Surrogate-model predictions for possibly hypothetical materials (not calculations).

crystal, symmetry, case, theory, energy to exchange two nearby atoms [eV]
Al8As7P, F-43m, "As–Al exchange defect, charge: 0", ML-r2SCAN+rVV10, 3.29
Ag2SnMgS4, P2/c, "Ag–Sn exchange defect, charge: 0", ML-r2SCAN meta-GGA, 1.03
V5B2As, P21, "As and V on each other's sites, charge: 0", ML-r2SCAN meta-GGA, 4.37
IrGa3, Pnma, "Ga–Ir exchange defect, charge: 0", ML-r2SCAN meta-GGA, 2.01
BaCuAuF7, C2/c, "Cu–Au exchange defect, charge: 0", ML-r2SCAN meta-GGA, 0.66
Bi2IrO5, C2/c, "Ir–Bi exchange defect, charge: 0", ML-r2SCAN meta-GGA, 2.46
ScTaCoSn2Ru5, Cmcm, "Sn–Co exchange defect, charge: 0", ML-r2SCAN meta-GGA, 0.49
Fe13Ga3, Amm2, "Fe–Ga exchange defect, charge: 0", ML-r2SCAN meta-GGA, -0.01
AlSbTe3, R3m, "Al and Sb on each other's sites, charge: 0", ML-r2SCAN+rVV10, 0.09
MgZnBeO3, C2/c, "Zn–Be exchange defect, charge: 0", ML-r2SCAN meta-GGA, 0.28
La2O2Se, P-3m1, "O–Se exchange defect, charge: 0", ML-r2SCAN meta-GGA, 3.28
MgCdSe2, P-4m2, "Mg and Cd on each other's sites, charge: 0", ML-r2SCAN+rVV10, -0.01
P4Te3, R-3m, "P–Te exchange defect, charge: 0", ML-r2SCAN+rVV10, 0.35
AuPd, P6/mmm, "Pd–Au exchange defect, charge: 0", ML-r2SCAN meta-GGA, 0.57
Ba5Al3, I4/mcm, "Al–Ba exchange defect, charge: 0", ML-r2SCAN meta-GGA, 1.53
Y7Au2S2, Imm2, "Y–Au exchange defect, charge: 0", ML-r2SCAN+rVV10, 2.81
CaTi2Te5, P21/m, "Ti–Ca exchange defect, charge: 0", ML-r2SCAN meta-GGA, 1.39
SrCrSnAs2, I4mm, "As–Sn exchange defect, charge: 0", ML-r2SCAN meta-GGA, 1.04
SrIn, Fdd2, "In–Sr exchange defect, charge: 0", ML-r2SCAN meta-GGA, 2.22
TiAg3, Pm-3m, "Ag–Ti exchange defect, charge: 0", ML-r2SCAN meta-GGA, 0.35
Ca3SmMn3Cu9, Pmmn, "Ca–Cu exchange defect, charge: 0", ML-r2SCAN meta-GGA, 1.61
Cr14MoO24, P-1, "Mo–Cr exchange defect, charge: 0", ML-r2SCAN meta-GGA, 0.04
Zr5PtSb3, P63/mcm, "Pt and Sb on each other's sites, charge: 0", ML-r2SCAN meta-GGA, 1.62
RuReP, P-62m, "Re–Ru exchange defect, charge: 0", ML-r2SCAN meta-GGA, 0.36